Surrogate-model predictions

m-hafnium oxide, As_Hf-K_Hf by ML-estimated HSE06 (remark: shallow levels aren't counted) => (6−/4−) defect level above the top of the valence band 5.53 eV
SiC (silicon carbide) (P63mc), W hopping between interstitial positions, 4H, triply positive by ML-predicted r2SCAN => migration barrier 2.01 eV